Estimates for ideal, clean interfaces

Formula  Method  Remark  Work of separation [J/m²]
cubic LuMg(100)/Pu2C3-type Y2C3(100) interface  ML-predicted r2SCAN+rVV10  -  2.6
I4/mcm Mo2B(001) on Pm-3m Ti3AlN(100)  ML-predicted r2SCAN+rVV10  -  3.9
cubic TiW(111) [bcc (111)]/full-Heusler Co2FeSi(110) interface  ML-predicted r2SCAN+rVV10  -  4.9
cubic YPt3(100)/triclinic HfZrO4(001) [baddeleyite (001)] interface  ML-predicted r2SCAN+rVV10  this method failed a lab check: work of separation  1.7
rhombohedral NaTmS2(10-14)/orthorhombic Bi2SiO5(100) interface  ML-predicted r2SCAN+rVV10  -  1.1
Fe(110) bonded to Bi2O3(−101)  ML-predicted r2SCAN+rVV10  this method failed a lab check: a work of adhesion's change between two substrates  1.7
tetragonal CoPt(100)/4H-CdBr2(0001) interface  ML-predicted r2SCAN+rVV10  this method failed a lab check: work of separation  0.6
hexagonal MoC(11-20)/fluorite-type PtIn2(110) interface  ML-predicted r2SCAN+rVV10  -  2.4
cubic Yb(111)/orthorhombic Pd3Te2(021) interface  ML-predicted r2SCAN+rVV10  -  2.6
hexagonal Hf2S(10-12)/cubic NaF(100) interface  ML-predicted r2SCAN+rVV10  this method failed a lab check: work of separation  1
P6/mmm TaB2(10-11) on C2/c CaGa4O7(20-1)  ML-predicted r2SCAN+rVV10  this method failed a lab check: work of separation  1.2